Surrogate-model predictions

HfO2 (P21/c), migration of interstitial N, monoclinic, charge +3 by ML-estimated HSE06 -> migration barrier 1.93 eV
ZrO2, interstitial S atom [-2], tetragonal by surrogate HSE06 -> diffusion barrier 1.2 eV
TiO2 (P42/mnm), migration of interstitial Mo, rutile, charge +3 by ML-r2SCAN -> long-range migration barrier 1.72 eV
AlAs, substitutional C on the As sublattice diffusing with a As vacancy carrying total charge +2, zinc-blende by ML-predicted r2SCAN -> migration barrier 2.32 eV